Learned estimates of DFT results for real and hypothetical materials.

- monoclinic Ga₄Cu₂LaAg₃Sr₂Si₆(102̄) surface in C2/m, No. 12: ML-r²SCAN work function 3.92 eV
- Cs2I4O11 in P21/c: ML-r²SCAN shear modulus 13.9 GPa
- monoclinic Al₂Gd₄O₉(201̄) surface, from the bulk band edges: ML-HSE06 ionization potential 6.94 eV
- tetragonal V₂Ge₅(100) surface in P4/mbm, No. 127: ML-r²SCAN surface energy 1.12 J/m²
- cubic silver orthophosphate, Agᵢ diffusion, ion charge: 1, path: the easiest: ML-r2SCAN on a learned potential's paths migration barrier 0.01 eV
- Sr0.5Pb0.5SnO3/Ba0.5Sr0.5ZrO3 on La0.5Bi0.5In0.5Y0.5O3(001): an ML model of a dielectric-dependent hybrid + SOC (remark: this method failed a lab check) hole barrier from the first layer into the second 0.76 eV
- amorphous Hf38Al33B29 oxide: ML-r2SCAN+rVV10 (remark: a learned potential made the glass) density 5.77 g/cm³
- monoclinic GeCrP₂O₈ in P2₁/m, No. 11, evaluated at temperature T = 300 K: ML-r2SCAN+U isotopically pure lattice thermal conductivity 6.9 W/(m K)
- cubic GaZrCo₂ in Fm3̄m, No. 225: ML-r²SCAN resistivity at 300 K 15.9 μΩ cm
- monoclinic Ti₂AlKO₆(110) surface in C2/c, No. 15: ML-r²SCAN ionization potential 6.56 eV
- Zn2(PO4)F in C2/c: ML-r2SCAN0 electronic permittivity 2.73
- P6₃/mmc K₃As (0001)/P6₃/mmc Ru (0001): ML-r2SCAN+rVV10 (remark: this method failed a lab check) work of separation 1.24 J/m²
- orthorhombic VTiTbN₄(010) surface in Cmc2₁, No. 36: ML-RPBE adsorption energy of H by RPBE -0.55 eV
- In₀.₂₅Ga₀.₇₅As₀.₄₃₇₅P₀.₅₆₂₅/ZnSe₀.₉₃₇₅Te₀.₀₆₂₅ heterojunction, (110) orientation, at the in-plane lattice constant of Si₀.₅Ge₀.₅: ML-HSE06 + SOC (remark: this method failed a lab check) electron barrier from the first layer into the second 0.00 eV
- rhombohedral scandium borate in R3̄c, No. 167, beryllium-on-boron substitution: ML-r2SCAN with HSE06 band edges (remark: further charges may be stable) transition level above valence band (0/-1) 1.39 eV
- Ni8Zn3Ge3Co10 in P2, (111) surface: ML-BEEF-vdW, on RPBE's structures adsorption energy of H by BEEF-vdW -0.54 eV